Estimates, from a fitted model

Columns: ML-estimated Debye temperature [kelvin]; ML-estimated polycrystalline Young's modulus [gigapascals]; ML-estimated bulk modulus B [GPa]; ML-estimated highest phonon frequency [cm⁻¹]
CuBa2GaS4 | 271, 66, 51, 371
I4/mmm BaZnP2 | 312, 90, 53, 344
RbLiZrTe3 (Pnma, orthorhombic) | 158, 32, 22, 288
BaCuP2 | 323, 90, 62, 328
MnGa0.41Al0.59Ge | 382, 140, 90, 333
EuAlCoGe2 | 297, 120, 78, 340
Ca3Ge | 297, 47, 33, 207
SrGa0.17GeAl0.83 | 273, 80, 50, 366
LuPd4Ge2 | 236, 110, 140, 252
Fd-3m Sn0.92Ge0.08 | 210, 57, 48, 203
Ba2CuO3 | 334, 120, 100, 495
Ca0.56Sr0.44Pd3P | 226, 120, 110, 341
F2 | 157, 9, 4.0, 1108
Cs2Ag2SiS4 | 167, 27, 22, 528
V0.23Mo0.77O2 | 567, 240, 220, 786
Co3Ge2Te6 | 196, 54, 43, 277
Ge2Rh | 340, 150, 150, 270
Ta2Sm3.57Ge0.43 | 182, 71, 63, 205
HoVPt (F-43m, cubic) | 228, 120, 130, 233
CrSeBr | 213, 41, 19, 294
FePtSn | 221, 100, 140, 198
La2V2H2Si3.98Sn0.02O17 | 455, 110, 80, 1695
Sm2Sn2S7 | 293, 80, 73, 347
CdZrAs2 | 256, 90, 78, 244